The numbers that follow are not calculations or measurements: all are machine-learned estimates of what the specified method would give. Some random noise has been added.

We consider the Ti interstitial added to the Al2V complex in diamond-cubic Ge (Fd-3m, No. 227) (remark: all defects neutral), for which the ML-estimated HSE06 hybrid DFT stepwise interstitial binding energy is about 2.4 eV.
Note that the ML-estimated r2SCAN meta-GGA interfacial dopant segregation energy for Sb on the Si sublattice sitting between the Ag3Sn film and the Si(001) surface (remark: an idealized interface) is about -1.3 eV.
ML-estimated r2SCAN meta-GGA | Al(001) bonded to rock salt-type HfC(110) with 1/3 ML of P in between (remark: not checked against measurements) | relaxed interfacial work of separation | 1.3 J m⁻²
The ML-estimated HSE06 hybrid DFT association energy for neutral defects (> 0 is attractive) for the complex formed by a Bi substitutional on N and a Ge substitutional on Al in 2H-AlN is 0.6 eV.
The ML-estimated r2SCAN+rVV10 data give the relaxed separation work (lower of the values for leaving the impurity on the film or on the substrate) for B-type pentoxide-type Nb2O5(111) coated with Ga(010), with 6.9e14 H atoms per square centimetre at the boundary (remark: this method failed a lab check: a work of adhesion's change between two substrates) as 0.6 J m⁻².
